Properties predicted by machine learning for materials that may not exist

Calculations on Al<sub>3</sub>Ca<sub>2</sub>Ge [Pmm2, no. 25] with ML-r²SCAN yield a predicted band gap of 0.0 eV.

Calculations on ReAsO6 [P21/m] with ML-r2SCAN+rVV10 yield a modulus of elasticity in shear of 60 GPa.

Calculations on YAu on SiGe(001) with ML-r2SCAN with HSE06 band edges (remark: this method failed a lab check) yield an electron Schottky barrier of 0.3 eV.

With ML-r2SCAN+rVV10, we obtain for SbAs<sub>2</sub>Te<sub>4</sub> [C2/m, no. 12] a predicted band gap of 0.0 eV.

Calculations on melt-quenched amorphous Se-S-Ge-As (23 at.% S, 12 at.% Ge and 8 at.% As, balance Se) with ML-r2SCAN+D3 (remark: a learned potential made the glass) yield an energy of formation of 0.0 eV atom⁻¹.

Calculations on Mg<sub>3</sub>GeSb<sub>4</sub>Sm<sub>4</sub>F<sub>34</sub> [P1, no. 1] with ML-DD-r2SCANH with spin-orbit coupling (remark: 4f levels left out) yield a predicted band gap of 8.3 eV.

Calculations on Cs4CdBi2 [R-3m] (temperature: 300) with ML-r²SCAN yield a mean κ<sub>lat</sub> at room temperature with no phonon–isotope scattering (r2SCAN phonon BTE) of 0.4 W/mK.

With ML-r2SCAN+rVV10 with HSE06 band edges, we obtain for the Ta<sub>2</sub>O<sub>5</sub>(100)–Pb(001) interface an electron Schottky barrier of 0.4 eV.

With ML-HSE06+SOC, we obtain for the In<sub>0.875</sub>Ga<sub>0.125</sub>As<sub>0.25</sub>P<sub>0.75</sub>/Hg<sub>0.1875</sub>Cd<sub>0.8125</sub>S<sub>0.6875</sub>Se<sub>0.3125</sub> interface, (001) orientation, at the in-plane lattice constant of InP (remark: this method failed a lab check) a valence-band edge of In<sub>0.875</sub>Ga<sub>0.125</sub>As<sub>0.25</sub>P<sub>0.75</sub> above that of Hg<sub>0.1875</sub>Cd<sub>0.8125</sub>S<sub>0.6875</sub>Se<sub>0.3125</sub> of 0.6 eV.

Calculations on non-crystalline Ta<sub>0.54</sub>Ba<sub>0.27</sub>Nb<sub>0.19</sub>O<sub>2.1</sub> with ML-r2SCAN+rVV10 (remark: a learned potential made the glass) yield a formation energy E<sub>f</sub> of -3.1 eV atom⁻¹.

Calculations on Tl<sub>2</sub>P(331) [Fm-3m, no. 225] with ML-r2SCAN+rVV10 yield a surface formation energy of 0.4 J m⁻².

With ML-HSE06+SOC, we obtain for In0.6875Ga0.3125As/GaSb on InAs(001) (remark: this method failed a lab check) a valence-band edge of In<sub>0.6875</sub>Ga<sub>0.3125</sub>As above that of GaSb of -0.5 eV.